Estimated by a model fitted to DFT

compound & case & functional & result \\
\hline
3C-SiC & C_Si–Cl_C pair & ML-estimated HSE06 & complex binding energy for (C_Si-Cl_C)• from C_Si× + Cl_C• (positive means attraction) 2.39 eV \\
tetragonal ZrO2 & interstitial Hf (Hf_i) diffusion, q = +4 & estimated r²SCAN & migration barrier 2.4 eV \\